At the ML-r2SCAN+rVV10 with HSE06 band edges level, P-6m2 LiPd(10-11) on Pnna BiNbO4(010) (remark: this method failed a lab check) shows a Φ_Bn of 0.87 eV.

At the ML-r2SCAN+rVV10 with HSE06 band edges level, a film of ZrIr3(100) (Pm-3m) on HfO2(100) (P4_2/nmc), fit 4 (remark: this method failed a lab check) shows a Φ_Bn of 2.25 eV.

At the ML-r2SCAN+rVV10 level, Co(0001) on MoO2(−101) (tugarinovite structure) (remark: this method failed a lab check) shows a reversible work per unit area to separate the interface into two free surfaces of 1.87 J m-2.

According to ML-r2SCAN+rVV10 with HSE06 band edges, Ga(010) bonded to LiF(110) has a Φ_Bn of 5.98 eV.

At the ML-r2SCAN+rVV10 level, NiAl(110) (Pm-3m) on a TaSb2(10-1) (C2/m) substrate (remark: this method failed a lab check) shows a work per unit area to separate the interface into two free surfaces of 1.41 J m-2.

According to ML-r2SCAN meta-GGA, CuRu4Sb12 (C2/c) (remark: without LO-TO splitting) has a highest optical phonon frequency at Γ of 233 cm⁻¹.

At the ML-r2SCAN meta-GGA level, Cu3HfF8 (Pm-3m) shows a shear modulus of elasticity of 15.3 GPa.

According to ML-r2SCAN+rVV10, R-3 CaSnF6(01-12) on F-43m CdS(111)A (remark: this method failed a lab check) has a work per unit area to separate the interface into two free surfaces of 0.58 J m-2.

At the ML-r2SCAN meta-GGA level, GaB2N3 (Imm2) (temperature: 300) shows a r2SCAN-BTE orientationally averaged lattice thermal conductivity at 300 K in the isotopically pure limit of 99 W m-1 K-1.

At the ML-r2SCAN+U level, Sn6AlO8 (Fm-3m) shows an E_f of -1.65 eV per atom.

According to ML-r2SCAN+rVV10 with HSE06 band edges, Rh(001) on YPO4(100) (zircon structure) has a Φ_Bn of 4.06 eV.

At the ML-r2SCAN meta-GGA level, BaSr2SnGe2WO11 (R3m) shows an electron effective mass m* of 1.75 mₑ.

According to ML-r2SCAN+rVV10, melt-quenched amorphous Co45In9Ge26Te20 (at.%) (remark: a learned potential made the glass) has a formation energy E_f of 0.03 eV per atom.

According to ML-HSE06 hybrid DFT, Sr2MnOS3(1-10) surface (P1) (from the bulk band edges) has an E_vac − E_VBM of 5.31 eV.

At the ML-HSE06 hybrid DFT level, YNa2O4(110) surface (I4_1/a) (from the bulk band edges) shows an E_vac − E_VBM of 5.54 eV.

According to ML-r2SCAN+rVV10, Tl2Ge2TeS4(110) surface (C2/c) has a γ_surf of 0.23 J m-2.

According to ML-r2SCAN+rVV10, melt-quenched amorphous Ge17Te70Se13 (at.%) (remark: a learned potential made the glass) has a mass density ρ_m of 5.30 g cm⁻³.

According to ML-r2SCAN meta-GGA, a dilute N dopant in fcc Au has an enthalpy of solution from the pure element of 3.07 eV.

At the ML-r2SCAN meta-GGA level, a-SiO2/(Ga,Sc)O_x/a-HfO2 (interlayer with Ga:Sc = 50:50 and 3.6×10¹⁴ cations cm⁻²) (remark: a learned potential made the glass; this method failed a lab check; the HfO2 is largely crystalline) shows a ΔV_th of -0.034 V.

According to ML-r2SCAN meta-GGA, Sr2Ga2O5 (Pmma) has an estimated VBM–CBM gap of 2.36 eV.

At the ML-r2SCAN meta-GGA level, an amorphous SiO2/HfO2 gate stack with 75% In–25% Lu oxide dipole layer (remark: a learned potential made the glass; this method failed a lab check; the HfO2 is largely crystalline) shows a ΔV_th of -0.159 V.

At the ML model of a dielectric-dependent hybrid with spin–orbit coupling level, the β-AlGaO3/β-(AlxGa1−x)2O3 (x = 0.375) heterojunction, coherently strained to (010)-oriented β-AlGaO3 (remark: this method failed a lab check) shows an electron barrier from β-AlGaO3 into β-Al0.75Ga1.25O3 of -0.34 eV.

At the ML-r2SCAN meta-GGA level, YV2Ge2 (I4/mmm) shows a free-carrier plasma frequency of 3.13 eV.

According to ML-HSE06 hybrid DFT, Tl3TcBr7 (Cm) has an estimated VBM–CBM gap of 2.01 eV.